These notes report only estimates from a machine-learned model of what the named methods would give, not calculations or measurements. Some random noise has been added.

Going by ML-r2SCAN, the interfacial work of separation (both surfaces relaxed, impurity retained by the one that binds it more strongly) for the Re(0001)-on-AlN(11-20) (wurtzite structure) interface carrying Ti at a coverage of 1/2 ML (remark: not checked against measurements) should be 3.1 J/m².
For the work of adhesion (energy per area to part the interface into relaxed surfaces, leaving the impurity where the energy is lower) of In(101) on Ni2Si(210) (Co2Si structure) with 9.7 atoms/nm² of O where the two meet (remark: not checked against measurements), ML-r2SCAN yields 1.17 J/m2.
Turning to the Pb(001)-on-lithium niobate-type LiNbO3(11-20) interface carrying 1.2e15 C atoms per square centimetre (remark: not checked against measurements), the ML-r2SCAN relaxed separation work (lower of the values for leaving the impurity on the film or on the substrate) amounts to about 0.5 J/m2.
What does ML-r2SCAN give for the relaxed separation work (lower of the values for leaving the impurity on the film or on the substrate) of an overlayer of Ag(111) on Sr-ended orthorhombic perovskite-type SrHfO3(010) with F at a coverage of 0.86 ML at the buried interface (remark: not checked against measurements)? 1.34 J/m².
Within the ML-r2SCAN approximation, the relaxed work of adhesion for the Bi(0001)/CuAl2-type Ta2Si(101) interface after the addition of 7.4e14 atoms/cm² of Mn (remark: not checked against measurements) takes the value 1.9 J/m².
Based on ML-r2SCAN, the interfacial work of separation (both surfaces relaxed, impurity retained by the one that binds it more strongly) for an interface holding B at 10.5 atoms per nm² between Ir(111) and Al-ended 312 MAX-type Ti3AlC2(0001) (remark: not checked against measurements) is estimated at 2.99 J/m².
For Pd(111) deposited over 4.7e14 atoms/cm² of B on B-type pentoxide-type Ta2O5(100) (remark: this method failed a lab check: a work of adhesion's change between two substrates), the relaxed adhesion energy (work per area to split the interface, minimized over which surface keeps the impurity) expected from ML-r2SCAN+rVV10 is about 1.70 J/m2.
If ML-r2SCAN+rVV10 is used for YF3(010) (β-YF3 structure) coated with Sn(100), with 1.3e15 atoms/cm² of Cl at the boundary (remark: this method failed a lab check: a work of adhesion's change between two substrates), the resulting relaxed separation work is 0.44 J/m².
For the relaxed work of adhesion of a film of Nb(110) on rock salt-type LiF(110) with 7.5e14 C atoms per square centimetre at the interface (remark: this method failed a lab check: a work of adhesion's change between two substrates), ML-r2SCAN+rVV10 yields 0.93 J/m2.
